Surrogate-model predictions for known or invented materials (not calculations):

* MgTi(PO₄)₂ in P1̄, #2: ML-r²SCAN hole mass 4.2 m_e
* 4H-SiC–a-Ge₀.₈Dy₀.₂O₁.₉ interface: ML-r2SCAN with hybrid band edges (remark: a learned potential made the glass; this method failed a lab check; 4f levels left out) electron barrier 0.04 eV
* Hf₁₁RuN₁₆ in P2, #3: ML-GW (G₀W₀@r2SCAN) estimated band gap 0.96 eV
* ScSe/H-terminated diamond(001) Schottky contact: ML-r2SCAN with HSE06 band edges (remark: this method failed a lab check) electron barrier 4.82 eV
* LuH₂ in Fm3̄m, #225: ML-r²SCAN shear modulus 67 GPa
* Mg₂Al in P4/mmm, #123: ML-r²SCAN resistivity at 300 K 6.0 μΩ cm
* Tm₂In in P6₃/mmc, #194: ML-r²SCAN formation energy -0.45 eV per atom
* Pd₆SnTe₂ in I4mm, #107: ML-r²SCAN plasma frequency 3.48 eV